Rough figures, taken from calculations and perturbed at random.

We report the approximate HSE06 migration barrier (in all three dimensions) for La diffusing interstitially in Al5 O12 Y3 (Ia$\bar{3}$d, #230, garnet, charge state +3) (remark: r2SCAN's barrier changed by -0.34 eV from the smaller supercell to the larger, so it may not be converged in the cell's size; In r2SCAN a form with the displaced host atom further from the guest, or the host further rearranged, lies up to 0.4 eV below the lowest compact form) as 1.86 eV.
Evaluating the migration barrier (in all three dimensions) for O diffusing interstitially in Cd1 Te1 (F$\bar{4}$3m, #216, zinc-blende, charge state -2) (remark: The lowest form's or the saddle's largest moves, in the smaller cell and then in HSE06, add up to over 0.8 Å, so HSE06's value is less sure) with approximate r²SCAN gives 1.54 eV.
If you need the migration barrier (in all three dimensions) for Mg diffusing interstitially in O3 Y2 (Ia$\bar{3}$, #206, bixbyite, charge state +2), approximate r²SCAN gives about 0.70 eV.
The approximate r²SCAN prediction for the migration barrier (along [0 0 1]) of Ge diffusing interstitially in O2 Sn1 (P4$_2$/mnm, #136, rutile, charge state +4) is 0.4 eV.
Going by approximate HSE06, the migration barrier (along [0 1 0]) for H migration by the interstitial mechanism in Al2O3 (C2/m, θ-phase, charge -1) should be about 0.94 eV.
Applied to Mo diffusing interstitially in ordered In$_{0.5}$Ga$_{0.5}$As (P$\bar{4}$m2, #115, ordered zinc-blende, charge state +2, unpaired electrons: 2) (remark: The search reached its limit of time before it had tried every likely hop, so a lower path is likelier than usual; If the spin changes on the way, to 4 unpaired electrons, the barrier in r2SCAN could be as low as 0.62 eV; If the spin changes on the way, to 4 unpaired electrons, the barrier in HSE06 could be as low as 0.62 eV), approximate HSE06 gives the migration barrier (within the (0 0 1) plane) as about 0.76 eV.
In the case of Zn-vacancy-assisted migration of Zn-site Al in O1 Zn1 (P6$_3$mc, #186, wurtzite, charge state -1), the migration barrier (within the (0 0 1) plane) from approximate r²SCAN is about 1.58 eV.
The value we adopt for the approximate HSE06 migration barrier (in all three dimensions) of W diffusing interstitially in Li1 O3 Ta1 (R3c, #161, rhombohedral, charge state +6) (remark: In r2SCAN a form with the displaced host atom further from the guest, or the host further rearranged, lies up to 0.2 eV below the lowest compact form; In r2SCAN the search met a form with two or more host atoms on other elements' sites, 3.4 eV under the path's top; The lowest form's or the saddle's largest moves, in the smaller cell and then in HSE06, add up to over 0.8 Å, so HSE06's value is less sure) is 4.32 eV.
Our approximate r²SCAN estimate of the migration barrier (in all three dimensions) for Pt diffusing interstitially in Al1 La1 O3 (R$\bar{3}$c, #167, rhombohedral, charge state 0) is about 1.0 eV.
Turning to Be diffusing interstitially in Mg1 O1 (Fm$\bar{3}$m, #225, rock-salt, charge state +2), the approximate r²SCAN migration barrier (in all three dimensions) amounts to about 2.35 eV.
Approximate r²SCAN predicts the migration barrier (along [0 1 0]) for Ga migration by the interstitial mechanism in Al2O3 (C2/m, θ-phase, charge +3) to be about 1.3 eV.
Evaluating the migration barrier (along [1 0 1]) for W diffusing interstitially in Hf1 O2 (P2$_1$/c, #14, monoclinic, charge state +2) (remark: The program warned of excitonic_instability at the lowest form or on the highest hop, so an electronic state may not be the lowest; At the highest saddle the closed shell isn't the lowest electronic state; If the spin changes on the way, to 2 unpaired electrons, the barrier in r2SCAN could be as low as 2.65 eV; If the spin changes on the way, to 2 unpaired electrons, the barrier in HSE06 could be as low as 2.78 eV) with approximate HSE06 gives 3.19 eV.
Property: migration barrier (in all three dimensions); system: Mo diffusing interstitially in Al5 O12 Y3 (Ia$\bar{3}$d, #230, garnet, charge state +3, unpaired electrons: 3); approximate r²SCAN value: about 1.67 eV.
The entry for Ca diffusing interstitially in F1 O1 Y1 (R$\bar{3}$m, #166, rhombohedral, charge state +2) (remark: In r2SCAN the search met a form with two or more host atoms on other elements' sites, 2.2 eV under the path's top) records the approximate r²SCAN migration barrier (in all three dimensions) as 3.9 eV.
Approximate HSE06 predicts the migration barrier (along [0 0 1]) for Pt diffusing interstitially in Hf1 O4 Si1 (I4$_1$/amd, #141, zircon-type, charge state +2) to be 1.0 eV.
Going by approximate HSE06, the migration barrier (in all three dimensions) for Co migration by the interstitial mechanism in Si (Fd-3m, diamond-cubic, charge +1, unpaired electrons: 2) should be about 0.98 eV.
